# Neural-network predictions for possibly hypothetical materials (not simulated directly)

ML-HSE06 hybrid DFT run on a-Y0.49Si0.32Ta0.19OxNy (N/(N+O) = 0.09) (remark: a learned potential made the glass) finished: estimated E_gap (incl. tail states) = 4.58 eV
an ML model of a dielectric-dependent hybrid+SOC run on Sr0.5Pb0.5HfO3/Y0.5Bi0.5Sc0.25In0.75O3 on PbSnO3(001) (remark: this method failed a lab check) finished: conduction band lineup (Y0.5Bi0.5Sc0.25In0.75O3 measured from Sr0.5Pb0.5HfO3) = -0.03 eV
ML-r2SCAN meta-GGA run on RbCaSr2(BO3)2F (P-31c) (remark: without LO-TO splitting) finished: highest optical phonon frequency at Γ = 1259 1/cm
ML-HSE06 hybrid DFT run on Mg2PoSe (Pmmn) finished: estimated bandgap = 1.18 eV
ML-r2SCAN meta-GGA run on CaMg2Sn3F18 (P21) finished: ε∞ = 2.02
ML-r2SCAN meta-GGA run on BaZrAs2O8 (C2/m) (remark: without LO-TO splitting) finished: highest optical phonon frequency at Γ = 952 1/cm
ML-r2SCAN meta-GGA run on La2CdSbSe4S (Pnma) finished: ε∞ = 10.3
ML-DD-r2SCANH run on Ni2BeC3O9 (P63/mmc) finished: estimated bandgap = 6.68 eV